Estimates, from a fitted model

Columns: ML-estimated band gap [electron volts]; ML-estimated modulus of compression [GPa]
Pbcn Al₂Ca₂Ge₂O₉ 5.75 130
BaFe2P1.8As0.2 0.41 80
KOI 2.37 16.4
AgPSe₂ 1.89 38.3
C2/m TbTeBr 1.95 25.5
Cs2VAgTe4 0.90 14.2
PtS0.7Se1.3 0.83 51
Hg₇InO₆Cl₅ 2.46 61
thallium selenite 3.34 23.4
Bi₃In₃Ta₂Ba₆S₂₀ 1.65 46.9
Pm-3m CsI0.2F0.8 7.05 21.0
La₂NaSbTe₆ 0.59 37.3
Pnma RbLuTe₂O₆ 3.77 34.5
Bi0.3Sb1.7Se3 0.98 34.4
In₃DyTe₆ 0.74 29.2
SSn₀.₇₉Ge₀.₂₁ 1.27 35.2